Estimates, from a fitted model

# ML-estimated indentation hardness [HV]; ML-estimated formation enthalpy [eV atom⁻¹]; ML-estimated volume per atom [Å³/atom]; ML-estimated highest Γ-point phonon frequency [cm⁻¹]
NiAs2H4O8: 294, -1.29, 10.25, 2500
orthorhombic B2Ir [No. 59]: 1982, -0.16, 9.19, 860
Au0.95Nb0.05C: 484, 0.54, 15.74, 1300
TmAlFe [P-62m]: 555, -0.36, 17.97, 310
Fe4Mn3: 506, -0.03, 12.21, 310
Ti0.9Nb0.1C: 3168, -0.96, 10.56, 680
Ti2GeN: 481, -1.26, 12.85, 570
Ti0.6Nb0.4C [Fm-3m]: 3336, -0.91, 10.67, 670